{"formula": "AsNbO9ReTa", "sg": "P-1", "xc": "ML-DFT (r2SCAN)", "remark": "without LO-TO splitting", "highest phonon wavenumber at q = 0 (without LO–TO splitting) [cm-1]": 950}
{"formula": "O11P2W2", "sg": "R-3m", "xc": "ML-r2SCAN+U", "remark": "without LO-TO splitting", "highest phonon wavenumber at q = 0 (without LO–TO splitting) [cm-1]": 1254}